Estimates for ideal, clean interfaces

With surrogate r2SCAN+rVV10, we obtain for orthorhombic Y4C5(110) covered by hexagonal Re(0001) a work of separation of 3.3 J/m2. With surrogate r2SCAN+rVV10, we obtain for cubic RuS2(100) covered by hexagonal Tc(0001) (remark: this method failed a lab check: work of separation) a work of separation of 2.8 J/m2. Calculations on tetragonal PtS(110) covered by trigonal Pr2O2S(01-11) with surrogate r2SCAN+rVV10 yield a work of separation of 1.1 J/m2. Calculations on tetragonal NdOBr(001) covered by tetragonal Cu2ZnSiTe4(001) with surrogate r2SCAN+rVV10 yield a work of separation of 0.3 J/m2. Calculations on the FeB-structured HfSi(210)/Ru(0001) interface with surrogate r2SCAN+rVV10 (remark: this method has passed no lab check, and failed one on pairs that react) yield a work of separation of 4.2 J/m2. With surrogate r2SCAN+rVV10, we obtain for tetragonal ScPO4(100) covered by cubic ZnTe(110) a work of separation of 0.5 J/m2. With surrogate r2SCAN+rVV10, we obtain for cubic AlAs(110) covered by D019 Ti3Al(0001) (remark: this method failed a lab check: work of separation) a work of separation of 2.3 J/m2. Calculations on tetragonal Sr4As2O(001) covered by CsCl-type TbMg(100) with surrogate r2SCAN+rVV10 (remark: this method failed a lab check: work of separation) yield a work of separation of 1.1 J/m2. With surrogate r2SCAN+rVV10, we obtain for WC-type ZrTe(10-10) covered by hexagonal C(0001) a work of separation of 0.3 J/m2. Calculations on cubic ScPtSb(110) covered by orthorhombic NbB(010) with surrogate r2SCAN+rVV10 (remark: this method failed a lab check: work of separation) yield a work of separation of 3 J/m2. With surrogate r2SCAN+rVV10, we obtain for I41/amd Mo2N(101) on Immm RbO(001) (remark: this method failed a lab check: work of separation) a work of separation of 0.4 J/m2. With surrogate r2SCAN+rVV10, we obtain for cubic PbSe(100) covered by cubic TiRu(111) (remark: this method failed a lab check: work of separation) a work of separation of 2.4 J/m2. With surrogate r2SCAN+rVV10, we obtain for orthorhombic ZrGe2(021) covered by orthorhombic PtGe2(010) a work of separation of 1.7 J/m2. With surrogate r2SCAN+rVV10, we obtain for t-HfO2(001) covered by rhombohedral NaYS2(10-14) a work of separation of 0.7 J/m2. Calculations on tetragonal TaAs(001) covered by delafossite PtCoO2(0001) with surrogate r2SCAN+rVV10 yield a work of separation of 6.9 J/m2. With surrogate r2SCAN+rVV10, we obtain for tetragonal NbRu(111) covered by monoclinic CuAl(10-1) a work of separation of 4.6 J/m2. Calculations on I4/mcm Co2B(110) on Fm-3m YH2(111) with surrogate r2SCAN+rVV10 yield a work of separation of 2.8 J/m2. With surrogate r2SCAN+rVV10, we obtain for trigonal Mg3Sb2(10-11) covered by orthorhombic PbO(100) a work of separation of 0.4 J/m2. With surrogate r2SCAN+rVV10, we obtain for cubic PdCu3(110) covered by face-centered cubic Pt(111) a work of separation of 3.6 J/m2. With surrogate r2SCAN+rVV10, we obtain for rhombohedral Ga2O3(01-12) covered by orthorhombic Ag2O3(010) a work of separation of 1.8 J/m2. With surrogate r2SCAN+rVV10, we obtain for I4/mmm Gd2BiO2(101) on Pm-3m TbHg(100) a work of separation of 2.2 J/m2. With surrogate r2SCAN+rVV10, we obtain for rhombohedral RbHoO2(10-14) covered by cubic HgF2(111) a work of separation of 1.2 J/m2. Calculations on tetragonal MnIr(110) covered by tetragonal MnAl(201) with surrogate r2SCAN+rVV10 yield a work of separation of 4 J/m2. With surrogate r2SCAN+rVV10, we obtain for tetragonal WSi2(001) covered by tetragonal NbRu(111) a work of separation of 4.9 J/m2.